Estimates, from a fitted model

For each compound: ML-estimated hardness [GPa]; ML-estimated energy of formation [eV/atom]; ML-estimated thermal conductivity κ [W/(m K)]; ML-estimated average atomic volume [Å³]; ML-estimated T_m [kelvin]
MnBi₂ is 1.10 -0.06 7.4 26.3 770
FeNiIrPd is 2.09 -0.09 52 13.17 1600
Mn₂.₀₂Al₀.₈₁₃₆V₁.₀₇₆Si₀.₀₉₀₄ is 7.3 -0.34 13.3 13.20 1600
Ge₃TeI₁₄ is 0.76 -0.26 0.458 42.6 470
Nd1.94Gd0.06O3 is 6.8 -3.74 2.75 16.18 2400
Yb₂AlC is 3.87 -0.42 6.9 20.2 1500
MnC₃₄O₄ is 16.2 -0.08 23.8 11.54 1400
BaSb₀.₀₄Ta₃.₉₆O₁₁ is 8.0 -3.19 2.38 13.19 1900
Mg0.02Bi2.92Te1.01Pt0.32Se1.53O0.2 is 1.18 -0.30 0.415 29.4 870
VGaO₄ (P2/c, #13) is 9.8 -2.28 3.54 10.06 1300
LiGe3 is 3.44 -0.12 22.9 19.22 710
Ba₅Na₃Y₇S₁₇ is 3.22 -2.29 1.39 25.1 1800
Bi1.92Ru1.4C0.6O6.88 is 5.1 -1.32 1.66 13.00 1200
Ba₁₅Nb₃Al₆Ge₂₂ is 3.83 -0.62 0.86 27.5 1400
C2/m Au2S3 is 1.49 0.00 3.25 21.7 780
Mg₂.₉₉Mn₀.₀₁Sb₀.₂₉Bi₁.₇Te₀.₀₁ is 0.62 -0.36 1.18 27.4 1000